{"compound": "BaSr₂O₃", "space_group": "Immm", "method": "ML-r2SCAN+rVV10", "hole mass [m_e]": 1.17}
{"compound": "Mg₇Zr₂MoRu₇O₃₅", "space_group": "C2", "method": "ML-r2SCAN+rVV10", "remark": "without LO-TO splitting", "highest zone-center phonon [cm-1]": 842}